1. interface between Ti2Pd3 and GaN (0001): ML-r2SCAN with HSE06 band edges (remark: this method failed a lab check) electron barrier 0.6 eV
2. amorphous As48Si21S14Te17: ML-r2SCAN+D3 (remark: a learned potential made the glass) formation energy 0.0 eV/atom
3. FePa4O10 in I4mm, No. 107: ML-GGA-PBEsol resistivity at 300 K 88 μΩ cm
4. BaTiO3/NaTaxSb1−xO3 (x = 0.25) heterostructure (substrate: SrTiO3(001)): an ML model of a dielectric-dependent hybrid with spin–orbit coupling (remark: this method failed a lab check) hole barrier from the first layer into the second 1.1 eV
5. HfOs on AlGaN2(10-10): ML-r2SCAN with HSE06 band edges (remark: this method failed a lab check) electron barrier 1.4 eV
6. Ag(001) on SiC(11−20) (4H structure): ML-r2SCAN+rVV10 with HSE06 band edges electron barrier 1.5 eV
7. SiGe (110)/Sb2Se3 (100) interface: ML-r2SCAN+rVV10 with HSE06 band edges valence offset (film less substrate) 0.8 eV
8. InxGa1−xAs (x = 0.875)/In0.25Al0.1875Ga0.5625As0.6875Sb0.3125 heterostructure (substrate: In0.5625Al0.4375Sb(001)): ML-HSE06 with spin–orbit coupling (remark: this method failed a lab check) electron barrier from the first layer into the second 0.4 eV
9. ZrIrGa2 in P4/mmm, No. 123, (111) surface plane: ML-r²SCAN work function 4.4 eV
10. Ir4AlGe in Pmc21, No. 26, (130) surface plane: ML-r²SCAN surface energy 2.0 J/m2
11. Ba2Gd3NiBi9P in I4/mmm: ML-r2SCAN+rVV10 plasma frequency 4.1 eV
12. glassy In2O3-SnO2-GeO2 (molar ratio 32.5:35.8:31.8): ML-r2SCAN+rVV10 (remark: a learned potential made the glass) Young's modulus 105 GPa